Estimates for ideal, clean interfaces

ML-predicted r2SCAN+rVV10 predicts that orthorhombic ZrSi2 (001) on trigonal Tm2O2S (0001) (remark: this method failed a lab check: work of separation) has a work of separation of 1.59 J/m². ML-predicted r2SCAN+rVV10 gives tetragonal NbPd3 (101) on cubic AlAs (110) (remark: this method failed a lab check: work of separation) a work of separation of 2.69 J/m².